Output of a DFT surrogate for possibly hypothetical materials

At the ML-r2SCAN level, MgAl4P5 (P4/mmm) shows a crystal binding energy relative to isolated atoms of 3.71 eV atom⁻¹.
According to ML-PBEsol, Li5CuHg3Ge (P3m1) has a mass density of 7.77 g cm⁻³.
At the ML-r²SCAN+rVV10 level, Be4MnTe4Se (I-4) (at 300 K) shows a mode-heat-capacity-weighted average anharmonic linewidth as a percentage of frequency of 0.49.
At the ML-r²SCAN+rVV10 level, SnBiSb (P3m1) shows a Debye velocity of 1.95 km/s.
According to ML-r²SCAN shifted to the HSE06 gap, RaPd2O3 (I41/amd) has a long-wavelength limit of the optical refractive index n∞ of 2.33.
At the ML-r2SCAN level, Ti4InC2 (R-3m) shows a real part of the dielectric function at 633 nm of 4.1.
According to ML-r2SCAN, alpha-Mn-type Sc5Re24 has an imaginary part of the relative permittivity at 633 nm of 36.7.
According to ML-r²SCAN+rVV10, F6PaSe6 (R-3) has a root-mean-square Fermi velocity of 1.96 ×10⁵ m/s.